# Surrogate-model predictions (not calculations)

KSnH3 [I4/mmm] | ML-DD-r2SCANH with spin-orbit coupling | bandgap difference (lowest direct − fundamental, DD-r2SCANH) 0.031 eV
monoclinic rubidium niobate (RbNbO<sub>3</sub>) [No. 14] | ML-DD-r2SCANH with spin-orbit coupling | bandgap difference (lowest direct − fundamental, DD-r2SCANH) 0.028 eV
tetragonal Rb<sub>2</sub>MgGeTe<sub>2</sub>Se<sub>2</sub> [No. 113] | ML-DD-r2SCANH with spin-orbit coupling | bandgap difference (lowest direct − fundamental, DD-r2SCANH) 0.109 eV
tetragonal Zn<sub>5</sub>Al<sub>2</sub>S<sub>8</sub> [No. 119] | ML-DD-r2SCANH with spin-orbit coupling | bandgap difference (lowest direct − fundamental, DD-r2SCANH) 0.003 eV